A fitted model's guesses (not simulated directly):

Task: estimate the ML-HSE06 result for CrO3 in P21/c.
Answer: estimated band gap Eg 3.39 eV

Q: What does ML-QSGW give for Sr3Al2GaTe3As3 in P21?
A: The estimated band gap Eg is 2.59 eV.

Task: estimate the ML-HSE06 result for Cs5MgSb2PCl16 in P-1.
Answer: estimated band gap Eg 3.05 eV

Q: What does ML-HSE06 give for Hf11H17NO5 in P21?
A: The estimated band gap Eg is 0.00 eV.

Q: What does ML-HSE06 give for ZnInGa2Sb3Te in Cmc21?
A: The estimated band gap Eg is 0.79 eV.

Task: estimate the ML-HSE06 result for Al5SiNiAsO4 in Cmmm.
Answer: estimated band gap Eg 0.08 eV

Task: estimate the ML-HSE06 result for Cs2LaGdO4 in P-3m1.
Answer: estimated band gap Eg 4.17 eV

Task: estimate the ML-HSE06 result for CsRbNa4CdSb4 in C2/c.
Answer: estimated band gap Eg 0.70 eV